zinc-blende AlN, Hᵢ defect, in the growth limit that most favours this defect by ML-r2SCAN with HSE06 band edges (remark: further charges may be stable) -> formation energy (EF = Eg/2) 1.90 eV
CdSe (space group P6₃/mmc), F_Se defect, in the growth limit that most favours this defect by ML-r2SCAN+rVV10 with HSE06 band edges (remark: further charges may be stable) -> formation energy (EF = Eg/2) 0.16 eV
BaZnF₄ (space group Cmc2₁), La_Zn defect, in the growth limit that most favours this defect by ML-r2SCAN with HSE06 band edges (remark: further charges may be stable) -> formation energy (EF = Eg/2) 0.49 eV
MgZn₂SnPN₅ (space group P2₁), Sc_Sn defect by an ML model of the study of a defect (r2SCAN+rVV10, against HSE06's band edges, with one trapped carrier's self-interaction removed) (remark: further charges may be stable) -> E_form (mid-gap Fermi level, growth conditions favoring the defect) 1.11 eV
HgCd₂Te₃ (space group Cmc2₁), Tl_Cd defect, in the growth limit that most favours this defect by ML-r2SCAN+rVV10 with HSE06 band edges (remark: further charges may be stable) -> formation energy (EF = Eg/2) 0.36 eV
IrSbSe (space group P2₁3), Ge_Se defect, in the growth limit that most favours this defect by ML-r2SCAN with HSE06 band edges (remark: further charges may be stable) -> formation energy (EF = Eg/2) 1.01 eV
Zn₂SnO₄ (space group P4₁22), F_O defect, in the growth limit that most favours this defect by ML-r2SCAN with HSE06 band edges (remark: further charges may be stable) -> formation energy (EF = Eg/2) -0.87 eV
AgBiSCl₂ (space group Cmcm), F_S defect, in the growth limit that most favours this defect by ML-r2SCAN with HSE06 band edges (remark: further charges may be stable) -> formation energy (EF = Eg/2) 0.72 eV
ZnCd₃Te₂S₂ (space group P4̄3m), Cd_Zn defect, in the growth limit that most favours this defect by ML-r2SCAN with HSE06 band edges (remark: further charges may be stable) -> formation energy (EF = Eg/2) -0.08 eV
Ge (space group Fd3̄m), Ga_Ge defect, in the growth limit that most favours this defect by ML-r2SCAN with HSE06 band edges (remark: further charges may be stable) -> formation energy (EF = Eg/2) 0.00 eV
RuSO₅ (space group P2₁2₁2₁), N_O defect, in the growth limit that most favours this defect by ML-r2SCAN with HSE06 band edges (remark: further charges may be stable) -> formation energy (EF = Eg/2) 3.17 eV
RbTlO₂ (space group I4̄2d), Co_Tl defect, in the growth limit that most favours this defect by ML-r2SCAN with HSE06 band edges (remark: further charges may be stable) -> formation energy (EF = Eg/2) 0.22 eV